- GeAs2O4 (P21/c): ML-HSE formation energy -1.18 eV atom⁻¹